Estimated by a model fitted to DFT

We ran estimated HSE06 on the Be-on-Si substitution and substitutional C on the Si site on neighbouring sites in alpha-quartz SiO2 and found that its binding energy (positive if they attract) (Be_Si(0) + C_Si(+1) → Be_Si–C_Si(+1)) is 1.35 eV.

When selenium at an oxygen site beside nitrogen at an oxygen site in monoclinic HfO2 (P21/c) is calculated with ML-HSE06, the binding energy (positive if they attract) (N_O(-1) + Se_O(+2) → N_O–Se_O(+1)) is 1.85 eV.

We ran estimated HSE06 on interstitial K paired with an extra Cl atom between lattice sites at nearest-neighbour distance in monoclinic ZrO2 and found that its energy released by the reaction Cl_i(-1) + K_i(+1) → Cl_i–K_i(0) is 0.57 eV.

We ran surrogate HSE06 on C at an O site next to a K atom at an interstitial site in litharge-type SnO and found that its binding energy of the complex formed via C_O(0) + K_i(+1) → C_O–K_i(+1) is 0.29 eV.

We ran estimated HSE06 on a missing germanium atom paired with an iron atom at an interstitial site in zinc-blende SiGe (an ordered alloy) and found that its binding energy of the pair in charge state 0 is 1.81 eV.

When an oxygen atom at an interstitial site beside carbon on the nitrogen site in wurtzite AlN is calculated with estimated HSE06, the complex binding energy with E_F at mid-gap is 0.94 eV.

When O on N's site next to interstitial Li in wurtzite GaN is calculated with ML-estimated HSE06, the binding energy (positive if they attract) (O_N(+1) + Li_i(+1) + 2 e⁻ → O_N–Li_i(0)) is -0.33 eV.

When the P_B-Sb_B pair in zinc-blende BN is calculated with ML-predicted HSE06, the association energy for P_B(0) + Sb_B(-1) → P_B–Sb_B(-1) is 1.6 eV.

We ran surrogate HSE06 on one B atom in place of a host Si atom next to As on the O sublattice in sinoite (Si2N2O) and found that its binding energy of the pair in charge state +2 is 3.25 eV.

When a nearest-neighbor pair of a Si atom occupying a Sn site and In substituting for Sn in rutile SnO2 is calculated with ML-HSE06, the binding energy (positive if they attract) (In_Sn(-1) + Si_Sn(0) → In_Sn–Si_Sn(-1)) is 0.2 eV.

When a complex of oxygen on the carbon site and tungsten replacing a silicon atom in 4H-SiC is calculated with ML-predicted HSE06, the binding energy for E_F pinned at mid-gap is 0.78 eV.

We ran estimated HSE06 on the Sn_Mo-Ni_i complex in 2H-MoS2 and found that its fixed-charge binding energy (q = -1) is 1.15 eV.

When a single O interstitial paired with the N vacancy at nearest-neighbour distance in β-Si3N4 is calculated with ML-HSE06, the binding energy of the pair in charge state -3 is 0.35 eV.

When the nearest-neighbour configuration of a single Fe atom replacing Be and Na at an interstitial site in wurtzite BeO is calculated with estimated HSE06, the Fermi-level-dependent binding energy at mid-gap is 0.2 eV.

When a complex of an Al_Ti substitution and sulfur on the oxygen site in anatase TiO2 (I41/amd) is calculated with surrogate HSE06, the binding energy of the -1 complex is 0.33 eV.

We ran ML-HSE06 on one Ca atom in place of a host In atom in the first coordination shell of Ge occupying one In site in bixbyite In2O3 and found that its binding energy (positive if they attract) (between neutral defects) is 2.54 eV.